Estimated by a model fitted to DFT

We ran ML-predicted r2SCAN+rVV10 on the TiAl-terminated Ti3AlN (111)/antimony (0001) interface (remark: this method has passed no lab check, and failed one on pairs that react) and found that its ideal work of separation (W_sep) is 1.74 J m-2. When ZrRu (110) on Hf3Al3C5 (0001) is calculated with ML-predicted r2SCAN+rVV10, the separation work is 3.44 J m-2.